crystal; symmetry; functional; resistivity at 300 K [μΩ cm]
La3HfN4; R-3m; ML-PBEsol; 42
Ti5Ir3; P4/mmm; ML-PBEsol; 23
HfV3B12Mo2; P-3; ML-PBEsol; 17
Zr10Zn4Bi3S2; P-3m1; ML-r2SCAN; 115
Al2Tc3Ag6B; Cmcm; ML-r2SCAN; 28
La2YMg2; I4/mmm; ML-r2SCAN; 78
Ti6MnBi2; P-62m; ML-r2SCAN; 124
Zr8ON6; Fm-3m; ML-r2SCAN; 45
La4Fe4Si7Ge; P-1; ML-PBEsol; 140
ZrSi4Rh4; P6_3mc; ML-PBEsol; 35
Ta3Nb3V2C8; Pm-3m; ML-PBEsol+SOC; 36
Zr8N5; P-4m2; ML-r2SCAN; 55
Sc3PuAs4; Pm-3m; ML-r2SCAN; 35
Ti5C4N; R-3m; ML-PBEsol; 16
NbAl3HgMo4Pt; R-3m; ML-r2SCAN; 34
Tl2Co3Pd; P-6; ML-PBEsol; 22
KNb6O8; P-6; ML-r2SCAN; 94
Zr6Ti5NbAl2Co5; Pm; ML-r2SCAN; 159
Mn4Si; P4/nmm; ML-r2SCAN; 53
Cu5Si; P-62m; ML-PBEsol; 6
Ba8MgTaNi3Ag2; Pm-3m; ML-r2SCAN; 93
Pt5InSi; P4/mmm; ML-r2SCAN; 15
Hf5Sn4; I4/m; ML-r2SCAN; 56
Ag4CCd2; Imma; ML-r2SCAN; 12
CeCr3Ni5Ge3B2; C2/c; ML-PBEsol; 134
La5SeS5; C2/m; ML-PBEsol; 27
W28Mo3N48; P31m; ML-r2SCAN; 67
FeSi-type CrSi; -; ML-r2SCAN; 70
Zr3TaAlWC3; P-6m2; ML-r2SCAN; 31
LaZn2; Imma; ML-r2SCAN; 89
GaSi3; P-1; ML-r2SCAN; 34
La2P2WC; P2/m; ML-PBEsol; 65